None of the values below was calculated or measured; each is a machine-learned estimate of what the named method would yield. Some random noise has been added.

Surrogate r2SCAN meta-GGA interfacial dopant segregation energy for C on the Ge sublattice at the Ge (001) face beneath a layer of Zn (remark: an idealized interface): about -0.6 eV.
The entry for one Au atom in an interstitial position at the interface of Si (001) with an overlayer of Lu5Si3 (remark: an idealized interface) records the surrogate r2SCAN meta-GGA segregation energy (energy change on moving the dopant from inside the semiconductor to its most stable interface site) as about -2.6 eV.
Entry for interstitial H sitting between the Zn film and the SiGe (001) surface (remark: an idealized interface): surrogate r2SCAN meta-GGA bulk-to-interface segregation energy = -1.08 eV.
Note on Te occupying one Si site at the plane of contact between V5Si3 (relaxed from COD 1539602) and SiGe (110) (remark: an idealized interface): segregation energy (negative when the best interface site is more stable than a site inside the semiconductor) with surrogate r2SCAN meta-GGA is -2.1 eV.
Surrogate r2SCAN meta-GGA interfacial dopant segregation energy for Al at an interstitial site at the buried interface of Ca5Si3 (relaxed from COD 1525743)-covered Ge (111) (remark: an idealized interface): -2.10 eV.
The entry for the Cr_i defect at an interface site in the PtAl2/Ge (001) stack (remark: an idealized interface) records the surrogate r2SCAN meta-GGA interfacial dopant segregation energy as -2.98 eV.
Going by surrogate r2SCAN meta-GGA, the solute segregation energy (energy with the dopant at its preferred interface site less that with it in the semiconductor) for one Zr atom in an interstitial position at the buried interface of Tl-covered Si (001) (remark: an idealized interface) should be -1.5 eV.
We consider the Sn_Si substitutional defect at the interface of Si (111) with an overlayer of HfNi2Si2 (remark: an idealized interface), for which the surrogate r2SCAN meta-GGA segregation energy per atom (most stable interface position minus a position inside the semiconductor) is about -0.3 eV.
